Learned estimates of DFT results for real and hypothetical materials (not first-principles results).

When a film of tetragonal La₂O₂Te(101) on cubic Cu(111) is calculated with ML-r2SCAN+rVV10, the d_min (film–substrate) is 2.45 Å.

When a film of rhombohedral La₂GeI₂(0001) on trigonal HfSe₂(0001) is calculated with ML-r2SCAN+rVV10, the d_min (film–substrate) is 3.84 Å.

When a film of cubic HfB₁₂(110) on orthorhombic BaTiO₃(100) is calculated with ML-r2SCAN+rVV10, the d_min (film–substrate) is 1.47 Å.

When Im-3m Ra(111) on R3m InSe(0001) is calculated with ML-r2SCAN+rVV10, the d_min (film–substrate) is 3.15 Å.

We ran ML-r2SCAN+rVV10 on a film of orthorhombic ZrTe₅(010) on cubic Rb₂O(111) and found that its d_min (film–substrate) is 3.53 Å.

When a film of cubic Na(100) on orthorhombic PtGe(001) is calculated with ML-r2SCAN+rVV10, the d_min (film–substrate) is 2.84 Å.

We ran ML-r2SCAN+rVV10 on Pnma NiSi(011) on I-42d CuGaS2(110) and found that its d_min (film–substrate) is 2.17 Å.

When a film of tetragonal WO₃(001) on cubic NaH(100) is calculated with ML-r2SCAN+rVV10, the d_min (film–substrate) is 2.37 Å.

When a film of trigonal Nd₂O₃(011̄1) on monoclinic TaON(100) is calculated with ML-r2SCAN+rVV10, the d_min (film–substrate) is 1.92 Å.

We ran ML-r2SCAN+rVV10 on a film of hexagonal Ti(101̄0) on cubic AlP(110) and found that its d_min (film–substrate) is 2.43 Å.

When a film of orthorhombic Mo₂C(010) on triclinic Ca₂V₂O₇(100) is calculated with ML-r2SCAN+rVV10, the d_min (film–substrate) is 1.97 Å.

When a film of cubic CoAl(110) on cubic LiZnP(110) is calculated with ML-r2SCAN+rVV10, the d_min (film–substrate) is 2.29 Å.

When F-43m SiC(110) on P63/mmc SrIn2P2(10-10) is calculated with ML-r2SCAN+rVV10, the d_min (film–substrate) is 2.18 Å.

We ran ML-r2SCAN+rVV10 on Fm-3m TaN(100) on P42/mmc PtS(101) and found that its d_min (film–substrate) is 2.40 Å.

We ran ML-r2SCAN+rVV10 on a film of hexagonal Hf(101̄0) on cubic CuS₂(100) and found that its d_min (film–substrate) is 2.41 Å.

We ran ML-r2SCAN+rVV10 on a film of cubic LiCl(100) on hexagonal Al₅C₃N(0001) and found that its d_min (film–substrate) is 2.41 Å.

When a film of orthorhombic PdSi(101) on cubic SrTiO₃(100) is calculated with ML-r2SCAN+rVV10, the d_min (film–substrate) is 1.71 Å.

We ran ML-r2SCAN+rVV10 on a film of cubic TaIr₃(100) on orthorhombic WP₂(010) and found that its d_min (film–substrate) is 2.26 Å.

We ran ML-r2SCAN+rVV10 on a film of orthorhombic YF₃(010) on tetragonal HfSiO₄(100) and found that its d_min (film–substrate) is 2.12 Å.

When a film of trigonal Ag₂BaS₂(0001) on orthorhombic YCuS₂(101) is calculated with ML-r2SCAN+rVV10, the d_min (film–substrate) is 2.44 Å.

We ran ML-r2SCAN+rVV10 on a film of cubic Ir(110) on hexagonal ThIr₅(112̄1) and found that its d_min (film–substrate) is 2.63 Å.

We ran ML-r2SCAN+rVV10 on a film of tetragonal CuInTe₂(103) on cubic CaO(100) and found that its d_min (film–substrate) is 2.03 Å.

We ran ML-r2SCAN+rVV10 on a film of cubic LiF(100) on trigonal CaCd₂As₂(0001) and found that its d_min (film–substrate) is 2.51 Å.

When a film of hexagonal CuS(0001) on tetragonal Nb₃Si₂(100) is calculated with ML-r2SCAN+rVV10, the d_min (film–substrate) is 2.28 Å.